# Learned estimates of DFT results for known or invented materials (not simulated directly)

ML-r2SCAN+rVV10 run on amorphous Si94Sr6 oxynitride with 41% N (remark: a learned potential made the glass) finished: formation energy = -2.11 eV/atom
ML-HSE06 with spin–orbit coupling run on junction between In0.1875Ga0.8125P and AlAs0.875P0.125, strained to GaAs (001) (remark: this method failed a lab check) finished: CBM of AlAs0.875P0.125 relative to In0.1875Ga0.8125P = -0.15 eV
ML-DFT-r2SCAN run on ordered Ba0.75Sr0.25Au (Im-3m), (2 1 1) face finished: work function = 2.33 eV
ML-r2SCAN+rVV10 run on amorphous TiO2-HfO2-WO3 (molar ratio 60:26:14) (remark: a learned potential made the glass) finished: Young modulus = 108 GPa
ML-DFT-r2SCAN run on K3Nd2V3Se12 (P-1) (remark: 4f levels left out) finished: estimated band gap = 1.10 eV
ML-r2SCAN with HSE06 band edges run on interface between Mo3Os and GaN(10-10) (remark: this method failed a lab check) finished: n-type Schottky barrier = 0.96 eV
ML-r2SCAN+rVV10 with HSE06 band edges run on cubic KCl(110)/cubic BaF2(111) heterostructure finished: VBM of KCl relative to BaF2 = 1.80 eV
ML-r2SCANh run on MgBe7Zn8P32 (Cm) finished: high-frequency dielectric constant = 8.5
ML-r2SCAN+rVV10 run on Fr2TlScI6 (R3) finished: effective mass of holes = 1.10 m0
ML-r2SCAN with HSE06 band edges run on interface between IrGa and Si(001) (remark: this method failed a lab check) finished: n-type Schottky barrier = 0.64 eV
ML-r2SCAN with HSE06 band edges run on Ba2Sn3O8 (C2/m), K on the Ba site (remark: further charges may be stable) finished: trap level E_t − E_v (−/0) = 1.17 eV
ML-r2SCAN+rVV10 run on Ge3SSe2 (P212121) finished: m_e* = 0.49 m0
ML-HSE06 with spin–orbit coupling run on junction between Ge and Si0.8125Ge0.1875, strained to Si (001) (remark: this method failed a lab check) finished: CBM of Si0.8125Ge0.1875 relative to Ge = -0.34 eV
ML-DFT-r2SCAN run on Ti2CBi2 (P-3m1), Bi and C on each other's sites, charge: 0 finished: total energy change on exchanging the positions of two nearby atoms = 4.43 eV
ML-DFT-r2SCAN run on interface between TiAl3 and Si(001) finished: specific interfacial energy = 1.06 J/m²
ML-DFT-r2SCAN run on Sc (Im-3m), dilute Mg dopant finished: solution energy E_sol (elemental solute reference) = 0.04 eV
ML-r2SCAN+rVV10 with HSE06 band edges run on Sc(0001) on NaCl(001) (rock salt structure) finished: n-type Schottky barrier = 1.24 eV
ML-DFT-r2SCAN run on C16H22ORu (P-1), (01-1) surface finished: surface energy γ = 0.03 J/m²
ML-r2SCAN+rVV10 run on amorphous In2O3-HfO2-Ga2O3 (molar ratio 36.9:58.2:5) (remark: a learned potential made the glass) finished: formation energy = -2.64 eV/atom
ML-DFT-HSE06 run on amorphous Ge28Sb13S59 (remark: a learned potential made the glass) finished: estimated E_g excluding tail states = 2.51 eV
ML-DFT-r2SCAN run on Ba3Al3Si4Au (C2/m) finished: G = 34.4 GPa
ML-DFT-r2SCAN run on PrRh2In2 (P-4m2), (0 0 1) face finished: work function = 3.27 eV
ML-DFT-PBEsol run on Ti23Cr4C3O46 (Cmcm) finished: compression modulus = 194 GPa
ML-DFT-r2SCAN run on amorphous Al2O3-CaO-SiO2 (molar ratio 48.1:38.5:13.3) (remark: a learned potential made the glass) finished: dielectric constant κ (static) = 8.9